Estimates, from a fitted model

Columns: ML-estimated mean atomic volume [Å³ per atom]; ML-estimated melting point [K]; ML-estimated enthalpy of formation [eV/atom]
YbAgSe8O2 | 24.3, 792, -0.57
Ba2Eu2CuPtO8 | 14.40, 1763, -2.45
Ba5Si4 | 33.6, 1287, -0.49
Rh2SO6 | 11.16, 1214, -1.15
NdAgTe2 (P21/c, No. 14) | 29.2, 1416, -1.10
GeCl | 27.0, 391, -0.63
C9SBrNaF5 | 14.61, 549, -0.60
KAsS2F12 (P21/c, No. 14) | 15.27, 312, -1.97
Ag3CaC2IO6 | 15.32, 1006, -1.33
FeSb4Cl4 | 27.1, 640, -0.62
O2S3Br (Pbca, No. 61) | 22.0, 354, -0.53
Ag3SeI | 24.2, 936, -0.19
Sm4PdNd | 30.3, 1109, -0.34
LiBiCr2Se8 | 22.6, 1037, -0.56
GeNiAg2S4 | 20.2, 1007, -0.35
AlN2TeS2Br5 | 29.1, 426, -0.33
Zn2B2P3H19C5O13 | 9.25, 588, -1.17
Rb2MgCr2Ag4O10 (P-1, No. 2) | 15.92, 1030, -1.44
Ag2Cu(CO3)2 (P21/c, No. 14) | 11.63, 906, -1.02
Co2B3Na8C6IO6 | 16.26, 1071, -1.21
Al4CI6O | 32.9, 796, -0.91
EuCaPb | 34.2, 1501, -0.76
Hg2AsCl1.98Br0.02 | 25.5, 570, -0.52
Nb2As | 16.85, 2210, -0.58
H2AuC6F3 | 12.60, 485, -0.34
Ge5H4PbSI2O | 22.3, 600, -0.32
LiEr3Cr3S3ClO3 | 15.66, 1683, -2.25
Fe(BCl4)Cl (C2/c, No. 15) | 23.1, 518, -1.14
Rb6Ba4Ag12S13 | 26.1, 1178, -1.00
AlAu2 (I4/mmm) | 16.06, 1134, -0.33
K4NbIrO6 | 15.93, 1287, -2.02
Ce9Sb16Br0.75Cl2.25 | 28.9, 1592, -1.21